# Surrogate-model predictions for real and hypothetical materials

We ran ML-r²SCAN on InMg₂Ca₉ [I4/m] and found that its plasma frequency is 2.9 eV.

When CaCu5Si2 [Immm] is calculated with ML-r²SCAN, the plasma frequency is 5.7 eV.

When YPdCo3 [P2/m] is calculated with ML-r²SCAN, the plasma frequency is 3.5 eV.

We ran ML-r²SCAN on PtCrRh₂ [P4/mmm] and found that its plasma frequency is 6.5 eV.

When HgV3Ga2 [Cmmm] is calculated with ML-r²SCAN, the plasma frequency is 2.9 eV.

We ran ML-r²SCAN on InAu₃Ga₄ [P4/mmm] and found that its plasma frequency is 7.3 eV.

We ran ML-r²SCAN on W₃Ti₂Rh [P4/mmm] and found that its plasma frequency is 4.6 eV.

When Ca9Ga12Si9Ni12Ag2 [P-4m2] is calculated with ML-r²SCAN, the plasma frequency is 4.4 eV.

When ScHf₇Os₈ [Pm-3m] is calculated with ML-r2SCAN, from the Fermi surface, the mean plasma energy ħω_p is 4.5 eV.

When LiCa₂Al₈Ge₄Pt₃ [Cmmm] is calculated with ML-r²SCAN, the plasma frequency is 3.7 eV.

We ran ML-r²SCAN on YAu8In3 [R3m] and found that its plasma frequency is 3.6 eV.

We ran ML-r²SCAN on Ba2PtAg [P21/m] and found that its plasma frequency is 3.4 eV.